Estimated by a model fitted to DFT

zinc-blende AlAs (space group F-43m), Ta on Al's site next to interstitial Na
functional: ML-HSE
binding energy of the complex (positive if bound) for Fermi level at the conduction band minimum: 0.28 eV

wurtzite AlN (space group P63mc), Zr on Al's site next to interstitial Cl
functional: ML-HSE
binding energy of the complex (positive if bound) for Fermi level at the valence band maximum: -0.12 eV